Estimates, from a fitted model

# ML-estimated atomic volume [Å³]; ML-estimated formation energy [eV/atom]
Cs₃Bi₁.₃₇Sb₀.₆₃Br₉ 38.5, -1.33
SmNa₄Pr₃O₁₀ 14.80, -2.84
Ca2GaSbO6 11.41, -2.62
MnAl2F8 (space group Pnma) 12.04, -3.63
Na₂HgH₂Cl₄S 21.8, -1.09
Rb₅Ti₆CuSe₂₇ 27.4, -0.92
Ga₂V₃H₆C₃O₉ 10.67, -1.50
Ge3FeC8Se7N5 23.8, 0.29
NaAsAg₂O₄ 14.19, -1.19
Cd3Li2C2O8 11.31, -1.70
Au₄Hg₁₁Sb₄Br₁₆ 30.2, -0.44
Cs5ReO6 23.3, -1.83
GdB₃Co₂ 10.89, -0.53
C₂H₆Ni 7.91, -0.04
Sr₀.₇₅Ba₀.₂₅CeO₃ 15.98, -3.52
RbNaAl₂V₂O₉ 14.23, -2.76
AgAl₅Se₇ 24.4, -0.97
KReSO₃ 19.43, -1.61
B₃BiS₆ 20.4, -0.45
Na₂CuGe₄O₁₀ 12.51, -1.88
Cs₆NiCl₈ 36.3, -1.99
CoPd3O6 10.86, -0.73
Sr₅As₃F 27.7, -1.75
PrHMoO₅ (space group P2₁/c) 13.00, -2.49
Rb₂KFeC₆N₆ 19.40, -0.20
InRhAu₂ 16.70, -0.27
K₆Sr₂MnBiO₁₀ 17.25, -1.96
Ta₂Ga 16.79, -0.26
HgH6C6N2OF2 10.95, -0.34
Ho₅O₃ (space group Pnma) 18.03, -2.39
YW₂Fe₄ (space group I4/mmm) 14.54, -0.05
Tl₄Te₅O₁₇ 14.98, -1.08